dirubidium sulfide (Fm-3m, #225), (111)-oriented surface, from the bulk band edges by ML-HSE06 hybrid DFT => ionization energy 3.44 eV
CaLa2ZrSeS5 (C2/c, #15) by ML-r2SCAN+rVV10 => estimated VBM–CBM gap 1.65 eV
RaFe2MoF11 (P-1, #2) by ML-r2SCAN+U and HSE06 => optical dielectric constant 2.55
KAl2GeAs (P2_1/c, #14), (100)-oriented surface by ML-r2SCAN+rVV10 => γ_surf 0.44 J/m²
Na2La3Y3Sc2Si8 (P2_1/c, #14) by ML-r2SCAN meta-GGA => bulk modulus K 66 GPa
amorphous Sn60Ge26Ga9Hf5 oxide by ML-r2SCAN meta-GGA (remark: a learned potential made the glass) => zero-frequency dielectric constant 13.1
RuGa2 (001)/K2PtCl4 (100) interface by ML-r2SCAN+rVV10 (remark: this method failed a lab check) => separation work 0.33 J/m²
CsAuCl3 (001)/Cu (100) interface, lattice match 4 by ML-r2SCAN+rVV10 (remark: this method failed a lab check) => separation work 0.83 J/m²
Ba2ZnSb2 (110)/monoclinic Ga2O3 (100) heterojunction, lattice match 2 by ML-r2SCAN+rVV10 with HSE06 band edges => VBO (Ba2ZnSb2 − Ga2O3) 4.16 eV
KInTeS4 (Imma, #74) by ML-r2SCAN meta-GGA => CBM effective mass 0.42 mₑ
SiLaTeOx glass (Si:La:Te = 71:20:9) by ML-r2SCAN+rVV10 (remark: a learned potential made the glass) => E_form -2.96 eV atom⁻¹
Mg2Zr3N5 (Cmmm), (041) surface by ML-r2SCAN meta-GGA => γ_surf 1.44 J/m²
Ge–Si–Sb–Se–S glass (42 at.% Ge, 4 at.% Si, 9 at.% Sb, 11 at.% Se and 34 at.% S) by ML-HSE06 hybrid DFT (remark: a learned potential made the glass) => estimated gap without tail states 1.82 eV
BN (0001) (layered boron nitride structure) with a CuAu (101) overlayer by ML-r2SCAN+rVV10 with HSE06 band edges => Schottky barrier height for electrons 3.53 eV
Ba2RhIn2 (C2/m, #12), (151)-oriented surface by ML-r2SCAN meta-GGA => work function φ 2.68 eV
Sr0.5Ba0.5ZrO3/Pb0.5Sr0.5HfO3, coherently strained to (001)-oriented KTaO3 by an ML model of a dielectric-dependent hybrid with spin–orbit coupling (remark: this method failed a lab check) => CBO (Sr0.5Pb0.5HfO3 − Ba0.5Sr0.5ZrO3) -0.49 eV